tetragonal KLi₂AsS₄ (space group I4̄2m)
functional: ML-r²SCAN+rVV10 shifted to the HSE06 gap
refractive index nc at 589 nm: 2.1

orthorhombic SrLaAgS₃ (space group Pnma)
functional: ML-r²SCAN+rVV10 shifted to the HSE06 gap
refractive index nc at 589 nm: 2.6

orthorhombic MgPtF₆ (space group Cmme)
functional: ML-r²SCAN shifted to the HSE06 gap
refractive index nc at 589 nm: 1.6

trigonal SrTi₂O₅ (space group P3₁21)
functional: ML-r²SCAN shifted to the HSE06 gap
refractive index nc at 589 nm: 2.2

trigonal BaAlSnH (space group P3m1)
functional: ML-r²SCAN+rVV10 shifted to the HSE06 gap
refractive index nc at 589 nm: 3.9

tetragonal ordered Mg₀.₂₅Cd₀.₅Zn₀.₂₅Se (space group I4̄2m)
functional: ML-r²SCAN+rVV10 shifted to the HSE06 gap
refractive index nc at 589 nm: 2.6

trigonal BaSiV₂O₈ (space group P3̄)
functional: ML-r²SCAN shifted to the HSE06 gap
refractive index nc at 589 nm: 2.0

tetragonal potassium hexachlorotellurate (K₂TeCl₆) (space group P4/mnc)
functional: ML-r²SCAN+rVV10 shifted to the HSE06 gap
refractive index nc at 589 nm: 2.1